Predictions of a model fitted to DFT for materials that may not exist

ML-r2SCAN+rVV10 run on Rb2YBiSe4 in C2/c, temperature: 300 K finished: four-phonon share of heat-carrying phonon scattering in per cent = 10.3
ML-r2SCAN run on Sr2Pb3O8 in C2/m, temperature: 300 K finished: four-phonon share of heat-carrying phonon scattering in per cent = 4.13